Estimated by a model fitted to DFT

## film of bcc Nb(110) on hexagonal Ti(101̄1)
ML-predicted r²SCAN+rVV10 results
separation work: 4.2 J/m^2